ML-DFT (r2SCAN) predicts that rhodium containing dissolved zirconium at 600 kelvin has a grain boundary segregation free energy of -0.6 eV.
ML-DFT (r2SCAN) gives Ca2YZn2 (space group P4/mbm) a bulk elastic modulus of 38 GPa.
ML-DFT (r2SCAN) gives a-ZrO2 with a W3Sn metal gate, with 2 interfacial O atoms per nm² (remark: a learned potential made the glass; this method failed a lab check) an eWF of 4.3 eV.
ML-r2SCAN+rVV10 gives TiAl(101) on Ta-ended Ta2N(10−11) (ε-Fe2N structure) (remark: this method failed a lab check) an ideal work of separation (W_sep) of 4.1 J/m^2.
ML-r2SCAN with HSE06 band edges gives a Si monovacancy (V_Si) in Ag8Cd4Si4SeS15 (space group Cm) (at the allowed chemical potentials that minimize its formation energy) (remark: further charges may be stable) a formation energy (EF = Eg/2) of 2.0 eV.
ML-DFT (r2SCAN) predicts that a neutral Sr monovacancy (V_Sr) in SrRhGe (space group P213) (Sr-rich regime) has a formation energy of 3.3 eV.
ML-DFT (r2SCAN) gives Mg3Au2Sn (space group P4/mmm) a predicted band gap of 0.0 eV.
ML-DFT (r2SCAN) gives Ho3Tm3Ga2O12 (space group P-1) a hole effective mass mh* of 4 m0.
ML-HSE06 with spin–orbit coupling predicts that Zn0.4375Cd0.5625Se/In0.9375Al0.0625As0.75P0.25 on In0.8125Al0.1875P(001) (remark: this method failed a lab check) has a conduction band offset (In0.9375Al0.0625As0.75P0.25 relative to Zn0.4375Cd0.5625Se) of -0.1 eV.
ML-DFT (r2SCAN) gives Cu2ZnGeTe4 (space group Fmm2) (temperature: 300) a mean κ_lat at 300 K with no phonon–isotope scattering (r2SCAN phonon BTE) of 9 W m⁻¹ K⁻¹.
ML-r2SCAN+rVV10 predicts that amorphous Al22.4Nb12.6O65 (remark: a learned potential made the glass) has a Young's modulus of 122 GPa.
ML-r2SCAN+rVV10 gives Cd3In8CuCl24 (space group P1) a hole effective mass mh* of 10 m0.